Q: What does ML-HSE06 give for Ce₂PbAt₂ (P3̄m1, #164)?
A: The electronic part of the relative permittivity (ε_el) is 10.1.

Task: estimate the ML-r2SCAN result for Cu₂Zn₃(AsO₄)₄ (P1, #1).
Answer: electronic part of the relative permittivity (ε_el) 4.48

Q: What does ML-HSE06, on the structure from r²SCAN+U give for Na6Fe2Ge3OsO12 (I-42m)?
A: The electronic part of the relative permittivity (ε_el) is 3.23.

Task: estimate the ML-HSE06 result for BaCrHfO₆ (P2₁/m, #11).
Answer: electronic part of the relative permittivity (ε_el) 3.70

Q: What does ML-r2SCAN give for KHg(NO₃)Br₂ (P6₃/mmc, #194)?
A: The r2SCAN electronic dielectric constant is 2.85.

Q: What does ML-HSE06 give for VO(SeO₃)·H₂O (P1̄, #2)?
A: The electronic part of the relative permittivity (ε_el) is 3.38.

Q: What does ML-r²SCAN0 give for Y₁₂In₆Sn₆Mo₂O₃₉ (P1̄, #2)?
A: The electronic part of the relative permittivity (ε_el) is 4.21.

Task: estimate the ML-HSE06 result for ordered Mg₀.₅Cd₀.₅Te (R3m, #160).
Answer: electronic part of the relative permittivity (ε_el) 5.97